tetragonal AcPaC2 (#141) by ML-HSE => estimated energy band gap 0.00 eV
trigonal Sc3AsS2 (#164) by ML-HSE => estimated energy band gap 0.00 eV
trigonal strontium phosphide (Sr3P2) (#164) by ML-HSE => estimated energy band gap 1.60 eV
trigonal CsLiUI6 (#163) by ML-HSE => estimated energy band gap 2.65 eV